Machine-learning estimates.

* YFeOTe<sub>2</sub> (C2/m): ML-r2SCAN spin polarisation of current 16 %